These calculated values have been blurred a little, so none is exact.

Evaluating the valence band offset E_v(film) − E_v(substrate) for SnO (001) on top of Si3Ge (110) [diamond structure (100)] with approximate r2SCAN+rVV10 with HSE06 band edges gives about -0.10 eV.
This section concerns F on O's site next to Nb on Zr's site in monoclinic ZrO2 (P21/c), whose minimum energy found with respect to the nearest pair for charge +2 and defect–defect distance 3.75 Å in approximate DFT (r2SCAN) is -0.16 eV.
The approximate r2SCAN+rVV10 with HSE06 band edges data give the valence band offset E_v(bottom layer) − E_v(top layer) for BiOI on Mo0.5W0.5Se2 (remark: this method failed a lab check: barrier for holes) as 1.2 eV.
The E_c − E_F at the interface for the NbGa3 (001)/HfS2 (0001) contact (remark: this method failed a lab check: a barrier's change between two metals on one substrate), according to approximate r2SCAN+rVV10 with HSE06 band edges, is 0.32 eV.
Approximate hybrid DFT (HSE06) | Zn on Sn's site in rutile SnO2 (P42/mnm) | (0/1+) level relative to the valence band maximum | 0.19 eV
Here the ΔΦ_Bn for B for Si in plane 5 (site 1, with 4 Si as neighbours) at a contact of amorphous Ti0.50Si0.50 on Si, sample 13 is given by approximate HSE06 with spin–orbit coupling as 1.12 eV.
Note on Ga for Si in plane 3 (site 1, with 4 Si as neighbours) at a contact of amorphous Ti0.50Si0.50 on Si, sample 11: ΔΦ_Bn with approximate r2SCAN (VASP, relaxed, k points: 4) is about 0.06 eV.
With approximate r2SCAN+rVV10, the work of separation for Ag (110) grown on CaZn2As2 (0001) (remark: this method failed a lab check: work of separation) is about 1.1 J m⁻².
The short answer is that the approximate r2SCAN+rVV10 with HSE06 band edges valence band offset E_v(bottom layer) − E_v(top layer) for HfSeS on MoSi2N4 (remark: this method failed a lab check: barrier for holes) is about 0.08 eV.
Evaluating the (1-/1+) level relative to the valence band maximum for a nearest-neighbor Mg_{Zr}–Cl_{O} pair in monoclinic zirconium dioxide (P21/c) (remark: the host may rearrange around Cl_O–Mg_Zr(+1)) with approximate hybrid DFT (HSE06) gives about 1.75 eV.
The approximate DFT (r2SCAN) number for the solute–vacancy binding energy E_b (E_b > 0 for attraction) of diffusion of Ti-site Pt via Ti vacancies in hcp titanium is 0.17 eV.
